Surrogate-model predictions

rhombohedral LaCuO₂(11-20) covered by CaCu5-type YCo₅(11-21) by surrogate r2SCAN+rVV10 (remark: this method failed a lab check: work of separation) → work per unit area to separate the interface into two free surfaces 1.6 J/m²
orthorhombic La₂TiO₅(001) covered by cubic lutetium monosulfide (100) by surrogate r2SCAN+rVV10 (remark: this method failed a lab check: work of separation) → work per unit area to separate the interface into two free surfaces 2 J/m²